{"compound": "orthorhombic FeGa2N3", "space_group": "Cmc2_1, #36", "method": "ML-HSE06", "electronic contribution to the dielectric constant": 6.37}
{"compound": "triclinic Li15Cu9Ti8Ge4O36", "space_group": "P-1, #2", "method": "ML-r2SCAN+U", "electronic contribution to the dielectric constant": 4.79}
{"compound": "Zn3GaB6AsO12", "space_group": "R3m", "method": "ML-r2SCAN", "electronic contribution to the dielectric constant": 3.56}
{"compound": "orthorhombic ordered Ga0.5Sc0.5N", "space_group": "Pna2_1, #33", "method": "ML-r2SCAN", "electronic contribution to the dielectric constant": 5.94}
{"compound": "Si3BiN2O4", "space_group": "Fd-3m", "method": "ML-HSE06", "electronic contribution to the dielectric constant": 4.10}
{"compound": "rhombohedral PbHfS3", "space_group": "R3c, #161", "method": "ML-r2SCAN and r2SCAN+rVV10", "electronic contribution to the dielectric constant": 9.3}
{"compound": "cubic Rb2SnBr6", "space_group": "Fm-3m, #225", "method": "ML-HSE06", "electronic contribution to the dielectric constant": 3.26}
{"compound": "rhombohedral SrTiN2", "space_group": "R-3m, #166", "method": "ML-r2SCAN", "electronic contribution to the dielectric constant": 10.9}
{"compound": "triclinic Ca3Mg9Nb4O20", "space_group": "P-1, #2", "method": "ML-r2SCAN", "electronic contribution to the dielectric constant from r2SCAN": 4.48}
{"compound": "cubic ordered Sr0.5Ca0.5Hf0.5Ti0.5O3", "space_group": "F-43m, #216", "method": "ML-r2SCAN", "electronic contribution to the dielectric constant from r2SCAN": 4.74}
{"compound": "triclinic La2GeO4(HfO3)", "space_group": "P-1, #2", "method": "ML-HSE06", "electronic contribution to the dielectric constant": 3.80}
{"compound": "monoclinic ordered Ba1.5Sr1.5Ga2Sb2P2", "space_group": "C2/c, #15", "method": "ML-HSE06", "electronic contribution to the dielectric constant": 9.9}